amorphous Ho0.7Ga0.3O1.5 on InAlAs2 | ML-r2SCAN with hybrid band edges (remark: a learned potential made the glass; this method failed a lab check; 4f levels left out) | electron barrier 1.25 eV